Estimates for ideal, clean interfaces

Calculations on hexagonal Sc5Ge3 (0001) with a tetragonal FePd (001) overlayer with ML-estimated r2SCAN+rVV10 yield a work of separation of 3.3 J m⁻².